Estimates, from a fitted model

Each compound, then its ML-estimated compression modulus [GPa]
ZrB2S5: 30.9
K0.5Na0.5ZnF3: 69
Sr2NiO2Zn2Se2: 65
Ba0.92Ni4Sb5.68Sn6.32: 85
K2RhO3: 42.8
Ba0.42Ni4Sb6.83Pt5.17: 134
Al4Sb2O9: 102
Co3(AsO4)2: 90
GeB2: 152
Li3ScF6: 55
Te2Cl: 22.5
Rb2Cu3Si5O14: 48.8
SnBi2Se4: 42.6
CrInSe3: 44.2
Si0.2P0.8B3: 159
Fe8TaZr3: 168